Surrogate-model predictions for possibly hypothetical materials (not calculations).

ML-r2SCAN shifted to the HSE06 gap run on CsRaScP2O8 [Cc, No. 9] finished: refractive index n (λ = 589 nm) = 1.69
ML-r2SCAN+rVV10 shifted to the HSE06 gap run on Rb3P [P63/mmc] finished: refractive index n (λ = 589 nm) = 2.42
ML-r2SCAN shifted to the HSE06 gap run on HNbGa2O6 [Pmn21, No. 31] finished: refractive index n (λ = 589 nm) = 2.09
ML-r2SCAN+rVV10 shifted to the HSE06 gap run on C12H10ClGaO2Ru [P-1, No. 2] finished: refractive index n (λ = 589 nm) = 1.88